Surrogate-model predictions for materials that may not exist:

When SiAsSe (Pnna) is calculated with ML-HSE06, the high-frequency dielectric constant is 7.4.
When Br6K2W (Fm-3m) is calculated with ML-r²SCAN+U+rVV10 and HSE06, the high-frequency dielectric constant is 3.7.
When Sr2SiSe4 (Pnma) is calculated with ML-HSE06, the high-frequency dielectric constant is 4.4.
When Au2S2SeSi (Cmc21) is calculated with ML-r²SCAN, the electronic dielectric permittivity εel (r2SCAN meta-GGA) is 6.8.
When Hf2O5Zn (P63/mmc) is calculated with ML-HSE06, the high-frequency dielectric constant is 3.7.
When BaNaMo2AuSeO11 (C2/c) is calculated with ML-r²SCAN, the electronic dielectric permittivity εel (r2SCAN meta-GGA) is 3.8.
We ran ML-r²SCAN+U and HSE06 on Br4FFeRb2 (I4122) and found that its high-frequency dielectric constant is 2.9.
We ran ML-r²SCAN on Rb2CrO4 (rubidium chromate) (Pnma) and found that its electronic dielectric permittivity εel (r2SCAN meta-GGA) is 2.7.
When Lu2O2Te (Pmmn) is calculated with ML-r²SCAN+U and HSE06, the high-frequency dielectric constant is 5.9.
We ran ML-r²SCAN and r²SCAN+rVV10 on ordered Mg0.25Cd0.75Te (Amm2) and found that its high-frequency dielectric constant is 6.7.
We ran ML-HSE06 on FeGeLa2O8Sb (R-3) and found that its high-frequency dielectric constant is 5.1.
When InOF (indium oxyfluoride) (Fddd) is calculated with ML-HSE06, the high-frequency dielectric constant is 3.3.
We ran ML-r²SCAN on O3Sr (Aea2) and found that its high-frequency dielectric constant is 2.8.
We ran ML-r²SCAN on BiRhS (P213) and found that its electronic dielectric permittivity εel (r2SCAN meta-GGA) is 25.
We ran ML-HSE06 on Ba2Ga3O8Sc (P6322) and found that its high-frequency dielectric constant is 3.3.
We ran ML-HSE06 on CsBe2(BO3)F2 (CBBF) (R32) and found that its high-frequency dielectric constant is 2.2.
We ran ML-HSE06, on the structure from r²SCAN on BaCuLaO6Ti (Pma2) and found that its electronic contribution to the relative permittivity at the HSE06 level is 7.1.
When TeS4 (Cc) is calculated with ML-r²SCAN and r²SCAN+rVV10, the high-frequency dielectric constant is 6.9.
We ran ML-r²SCANh on AsPSnZn (P-1) and found that its high-frequency dielectric constant is 11.
When K2PdPt3S6 (R-3m) is calculated with ML-r²SCAN, the electronic dielectric permittivity εel (r2SCAN meta-GGA) is 7.6.
We ran ML-HSE06 on FeSSe (Pmn21) and found that its high-frequency dielectric constant is 13.
When MnAlFe3SO8 (P-1) is calculated with ML-HSE06, the high-frequency dielectric constant is 3.8.
We ran ML-r²SCAN on BaF8Sc2 (C2/m) and found that its high-frequency dielectric constant is 2.7.
We ran ML-r²SCAN on O12Sc6U (Fmm2) and found that its high-frequency dielectric constant is 4.6.